compound; symmetry; method; absolute infrared intensity of the most intense band [km/mol]
Li10 Lu10 O19; P2; ML-DFT-r2SCAN; 3286